Rough figures, taken from calculations and perturbed at random

Crystal  Space group  Case  Method  Charge-neutral pair binding energy [eV]
HfO2  Pca21  nearest-neighbor pair of a Ta_Hf substitution and nitrogen in place of one oxygen atom  approximate HSE06  3